Machine-learning estimates, not calculations

Compound  Space group  System  Theory  Remark  Result
rutile GeO2  P42/mnm  As occupying one Ge site and an extra Cu atom between lattice sites side by side  ML-predicted HSE06  shallow levels aren't counted  transition level above valence band (+3/+2) 1.36 eV
cubic Sc2O3  Ia-3  nearest-neighbour pair of Ga at a site normally held by O and Cu occupying one Sc site  ML-estimated HSE06  shallow levels aren't counted  energy of the +1/-1 transition above the valence band top 3.37 eV
alpha-Al2O3  R-3c  iron in place of one aluminum atom paired with germanium at an aluminum site  ML-HSE06  shallow levels aren't counted  -3/-4 ionization level above the VBM 8.03 eV
rutile SnO2  -  first-neighbour pair formed by Ca substituting for Sn and substitutional Na on the Sn site  estimated HSE06  shallow levels aren't counted  -3/-4 thermodynamic level (from VBM) 2.45 eV
m-HfO2  -  Se on O's site next to Si on Hf's site  ML-estimated HSE06  shallow levels aren't counted  transition level above valence band (0/-2) 5.18 eV
bixbyite Y2O3  -  1NN complex of Sc substituting for Y with a single Sn atom replacing Y  ML-HSE06  shallow levels aren't counted  ε(+1/-1) above the valence band maximum 3.96 eV
In0.5Ga0.5As, with In and Ga in alternate (001) planes (the real alloy is mostly random)  -  Mg substituting for In next to a W atom occupying an In site  ML-HSE06  shallow levels aren't counted  +2/+1 charge-state transition energy above the VBM 0.28 eV
zinc-blende InP  -  interstitial H immediately neighbouring the Hf-on-In substitution  estimated HSE06  shallow levels aren't counted  energy of the +2/0 transition above the valence band top 0.81 eV